Machine-learning estimates, not calculations

Crystal & Theory & Remark & Result \\
\hline
Fd-3m YIr2(100) on I4/mmm In(110) & surrogate r2SCAN+rVV10 & - & separation work 2.7 J m⁻² \\
cubic NbC(100) on top of tetragonal Ba3SiO5(001) & surrogate r2SCAN+rVV10 & this method failed a lab check: work of separation & separation work 1.1 J m⁻² \\
Pnma Co2Si(100) on Fm-3m TaC(100) & surrogate r2SCAN+rVV10 & - & separation work 4.4 J m⁻² \\
fcc Co(111) on top of orthorhombic YGe3(001) & surrogate r2SCAN+rVV10 & - & separation work 2.9 J m⁻² \\
Fd-3m MgCu2(110) on R-3m KNdS2(10-14) & surrogate r2SCAN+rVV10 & this method failed a lab check: work of separation & separation work 1.1 J m⁻² \\
orthorhombic LaScO3(100) on top of rhombohedral BiFeO3(11-20) & surrogate r2SCAN+rVV10 & - & separation work 2.9 J m⁻² \\
I4/mmm Pt2Si(101) on Pbcn V2C(111) & surrogate r2SCAN+rVV10 & - & separation work 3.6 J m⁻² \\
trigonal CaCd2P2(10-11) on top of tetragonal MgSiAs2(001) & surrogate r2SCAN+rVV10 & - & separation work 0.7 J m⁻² \\
Fm-3m LaMg3(110) on Pnnm CaCl2(010) & surrogate r2SCAN+rVV10 & this method failed a lab check: work of separation & separation work 0.4 J m⁻² \\
fcc Co(100) on top of trigonal Zr5Te6(10-10) & surrogate r2SCAN+rVV10 & - & separation work 2.5 J m⁻² \\
cubic YbHg(100) on top of tetragonal SrO2(001) & surrogate r2SCAN+rVV10 & this method failed a lab check: work of separation & separation work 7.4 J m⁻² \\
bcc Na(110) on top of orthorhombic V6Si5(011) & surrogate r2SCAN+rVV10 & - & separation work 1.2 J m⁻² \\
Re(0001) on B-ended MgB2(0001) (aluminium diboride structure) & surrogate r2SCAN+rVV10 & this method has passed no lab check, and failed one on pairs that react & ideal work of separation (W_sep) 6 J m⁻² \\
R3m NiS(11-20) on Fm-3m ScS(100) & surrogate r2SCAN+rVV10 & - & separation work 1.6 J m⁻² \\
cubic ScSb(100) on top of CsCl-type ThTe(110) & surrogate r2SCAN+rVV10 & - & separation work 1.1 J m⁻² \\
Ag(001) on B-ended VB2(0001) (aluminium diboride structure) & surrogate r2SCAN+rVV10 & this method has passed no lab check, and failed one on pairs that react & ideal work of separation (W_sep) 2.4 J m⁻² \\